None of the values below was calculated or measured; each is a machine-learned estimate of what the named method would yield. Some random noise has been added.

The predicted segregation energy per atom (most stable interface position minus a position inside the semiconductor) for the C_i defect at the interface of Cr on SiGe(100) (remark: an idealized interface), using surrogate r2SCAN meta-GGA, is -2.7 eV.
Result for a single Co interstitial at the Si(100) face beneath a layer of amorphous La0.8Si0.2O1.6 (remark: an idealized interface; a learned potential made the glass), surrogate r2SCAN meta-GGA level, segregation energy (final minus initial energy as the dopant leaves the semiconductor interior for the best interface site): -0.36 eV.
Note on one Bi atom in place of a host Si atom at the plane of contact between Nb3Ge and Si(111) (remark: an idealized interface): dopant segregation energy (positive if the dopant prefers the semiconductor interior to every interface site) with surrogate r2SCAN meta-GGA is about -1.0 eV.
Modelling Cd (hcp) on SiGe(110) with one Hf atom in an interstitial position at the interface (remark: an idealized interface) with surrogate r2SCAN meta-GGA, one finds that the segregation energy is -2.2 eV.
Applied to substitutional Ga on the Si site at the HfN/Si(110) interface (remark: an idealized interface), surrogate r2SCAN meta-GGA gives the best-site segregation energy as -0.4 eV.
For the Ta2Co/Si(111) interface with one Pd atom in an interstitial position (remark: an idealized interface), we find the surrogate r2SCAN meta-GGA best-site segregation energy to be -1.9 eV.
Surrogate r2SCAN meta-GGA puts the segregation energy per dopant atom for a single S interstitial at an interface site in the ZrGe (FeB type)/SiGe(110) stack (remark: an idealized interface) at about -3.0 eV.
According to surrogate r2SCAN meta-GGA, the segregation energy per dopant atom for an interstitial Ni atom at an interface site in the Cr3Si/Si(110) stack (remark: an idealized interface) equals -2.3 eV.
Question: For Cr at an interstitial site located at the Si(110)/V boundary (remark: an idealized interface), what is the best-site segregation energy (interface minus semiconductor interior) in surrogate r2SCAN meta-GGA? Answer: -3.0 eV.
The surrogate r2SCAN meta-GGA data give the segregation energy (final minus initial energy as the dopant leaves the semiconductor interior for the best interface site) for Cl at an interstitial site at the amorphous Zr0.6Tm0.4O1.54N0.17/Si(100) interface (remark: an idealized interface; a learned potential made the glass) as -3.7 eV.
Note that the surrogate r2SCAN meta-GGA segregation energy (best interface site versus semiconductor bulk, negative values favour pile-up) for interstitial H at an interface site in the WSi2/SiGe(110) stack (remark: an idealized interface) is about -1.20 eV.
Method: surrogate r2SCAN meta-GGA; property: bulk-to-interface transfer energy (dopant energy at the best interface site minus that in the semiconductor); structure: one Ga atom in place of a host Si atom where V3Ge (relaxed from COD 1538974) meets Si(111) (remark: an idealized interface); value: about -1.3 eV.
With surrogate r2SCAN meta-GGA, the interfacial segregation energy for one Mn atom in an interstitial position at the boundary between Si(110) and a film of AuSn (remark: an idealized interface) is -1.2 eV.
Here the best-site segregation energy for Pt2Si on Si(111) with a substitutional Mg atom at the interface (remark: an idealized interface) is given by surrogate r2SCAN meta-GGA as about -2.0 eV.
Applied to one Se atom in place of a host Si atom at an interface site in the Er5Si3/Si(100) stack (remark: an idealized interface), surrogate r2SCAN meta-GGA gives the dopant segregation energy (best interface site relative to the semiconductor interior, negative if the interface is preferred) as -2.7 eV.
